Neural-network predictions (not calculations):

Calculations on hexagonal Ta2Se3O [P-6m2] with ML-r²SCAN+rVV10 yield a resistivity times mean free path along worst axis of 189 ×10⁻¹⁶ Ω m².
With ML-r²SCAN, we obtain for tetragonal LaPdPtAl2 [P4/nmm] a resistivity times mean free path along worst axis of 31 ×10⁻¹⁶ Ω m².
Calculations on V5Mo11 [P4/mmm] with ML-r²SCAN yield a resistivity times mean free path along worst axis of 9 ×10⁻¹⁶ Ω m².
With ML-r²SCAN, we obtain for Sc4SnAs2Bi [P2/m] a resistivity times mean free path along worst axis of 39 ×10⁻¹⁶ Ω m².
Calculations on CaPd3V4O12 [R-3] with ML-r²SCAN+U yield a resistivity times mean free path along worst axis of 255 ×10⁻¹⁶ Ω m².
With ML-r²SCAN, we obtain for La2PdSn3 [Pmm2] a resistivity times mean free path along worst axis of 50 ×10⁻¹⁶ Ω m².
With ML-r²SCAN, we obtain for trigonal Ca3V3As3Rh5Au8 [P312] a resistivity times mean free path along worst axis of 50 ×10⁻¹⁶ Ω m².
With ML-r²SCAN, we obtain for Zr6Pd3Pt [P-3] a resistivity times mean free path along worst axis of 27 ×10⁻¹⁶ Ω m².